Crystal; Space group; Theory; Total magnetic moment per atom [Bohr magnetons per atom]
CoAl3O6 (cobalt aluminum oxide); P2; ML-r²SCAN; 0.000
MnCo2Al3; P-3m1; ML-r²SCAN; 0.033